ML-DFT (r2SCAN) predicts that In₂₄.₃Sn₉.₉Ga₃.₈O₆₂ glass (remark: a learned potential made the glass) has a static dielectric constant of 15.5.

ML-GW (G0W0@r2SCAN) gives Ba₂ZnSn₃S₉ (C2/m, No. 12) a predicted band-gap energy of 2.85 eV.

ML-r2SCAN with HSE06 band edges predicts that Se vacancy in Cu3NbSe2S2 (Cmm2) (remark: further charges may be stable) has a trap level Et − Ev (0/−) of 2.18 eV.

ML-DFT (r2SCAN) predicts that dilute-limit Cr incorporation in Se (selenium) (Fm3̄m, No. 225) has an enthalpy of dissolution of the solute from its elemental form of -1.67 eV.

an ML model of the study of adsorption in HSE06 (starting from r2SCAN's structures) gives TiV₂Al(0 1 1) surface (Pmmm, No. 47) a ΔE_ads(OH) at the HSE06 level of -2.09 eV.

ML-DFT (r2SCAN) predicts that the (201) surface of AuAl5Si4 (Pm) has a surface formation energy of 0.93 J/m2.

ML-r2SCAN+rVV10 predicts that LaY₃Nb₄O₁₆(0001) surface (R32, No. 155) has a surface formation energy of 1.17 J/m2.

ML-r2SCAN+rVV10 predicts that C₂₆H₂₂CuN₄O₁₀ (P1̄, No. 2) has a conduction-band effective mass of 17.4 m₀.

an ML model of a learned potential predicts that SiTeSeS glass (atomic ratio Si:Te:Se:S = 13:49:16:22) has a density (d) of 4.27 g/cc.

ML-HSE06+SOC gives In0.25Ga0.75Sb/GaAs0.0625Sb0.9375 on GaSb(001) (remark: this method failed a lab check) a conduction band lineup (GaAs₀.₀₆₂₅Sb₀.₉₃₇₅ measured from In₀.₂₅Ga₀.₇₅Sb) of 0.01 eV.

ML-DFT (r2SCAN) predicts that Sr₂Mn₄Al₄Zn₁₈Rh (P4₂/nnm, No. 134) has a shear modulus μ of 46.6 GPa.

ML-hybrid DFT (HSE06) gives Cr on Zn's site in BeZnSi2N4 (I-4) (remark: further charges may be stable) a trap level Et − Ev (0/−) of 4.27 eV.

ML-hybrid DFT (HSE06) gives Sb-site Si in Bi₂CuSbO₆ (P2₁/c, No. 14) (remark: further charges may be stable) a trap level Et − Ev (0/−) of 0.45 eV.

ML-r2SCAN+rVV10 with HSE06 band edges gives the TiRu (110) [Pm3̄m]/ScAlO₃ (100) [Pnma] interface (remark: this method failed a lab check) an electron barrier height of 2.14 eV.

ML-r2SCAN with HSE06 band edges predicts that interstitial O in Y4Mg5Pd3O17 (Pnnm) (remark: further charges may be stable) has a trap level Et − Ev (+/0) of 0.80 eV.

ML-DFT (r2SCAN) gives the yttrium–bismuth anti-site defect pair in YBiSb₂O₈ (P2/c, No. 13) (charge: 0) an energy cost of swapping two nearby atoms of 0.10 eV.